Estimated by a model fitted to DFT

Q: What does ML-predicted r²SCAN+rVV10 give for Im-3m Cr(111) on Fd-3m LaRu2(111)?
A: The interfacial work of separation is 3.47 J/m2.

Q: What does ML-predicted r²SCAN+rVV10 give for the LaRh$_{2}$ (100) (Fd-3m)/LuMg (110) (Pm-3m) interface?
A: The interfacial work of separation is 3.28 J/m2.

Task: estimate the ML-predicted r²SCAN+rVV10 result for the TiSi (210) (Pnma)/Co (10-10) (P6$_{3}$/mmc) interface.
Answer: interfacial work of separation 3.73 J/m2

Task: estimate the ML-predicted r²SCAN+rVV10 result for the Hf$_{5}$Si$_{3}$ (10-10) (P6$_{3}$/mcm)/Ca$_{3}$SnO (110) (Pm-3m) interface (remark: this method failed a lab check: work of separation).
Answer: interfacial work of separation 1.25 J/m2

Q: What does ML-predicted r²SCAN+rVV10 give for the V$_{2}$AlC (0001) (P6$_{3}$/mmc)/Pd$_{16}$S$_{7}$ (110) (I-43m) interface?
A: The interfacial work of separation is 4.41 J/m2.

Q: What does ML-predicted r²SCAN+rVV10 give for the HfTe$_{2}$ (0001) (P-3m1)/Pt$_{3}$Ge$_{2}$ (100) (Pnma) interface?
A: The interfacial work of separation is 1.17 J/m2.

Task: estimate the ML-predicted r²SCAN+rVV10 result for Pm-3m HoHg(110) on I4/mcm Nb5Si3(101).
Answer: interfacial work of separation 2.85 J/m2

Q: What does ML-predicted r²SCAN+rVV10 give for the Ti (10-10) (P6$_{3}$/mmc)/Ti$_{2}$GaN (0001) (P6$_{3}$/mmc) interface?
A: The interfacial work of separation is 4.53 J/m2.